Surrogate-model predictions

Task: estimate the ML-estimated HSE06 result for Fe on Hf's site next to N on O's site in monoclinic HfO2 (P21/c) (remark: shallow levels aren't counted).
Answer: transition level above valence band (+2/+1) 1.81 eV